Rough figures, taken from calculations and perturbed at random

crystal, case, functional, result
monoclinic HfO2, Lu at a site normally held by Hf paired with Al substituting for Hf at nearest-neighbour distance, approximate HSE06, stabilization energy of the pair in Al_Hf(-1) + Lu_Hf(-1) → Al_Hf–Lu_Hf(-2) 0.27 eV
α-Al2O3, C_Al substitution next to lanthanum on the aluminum site, approximate HSE06, binding energy for all-neutral constituents 1.41 eV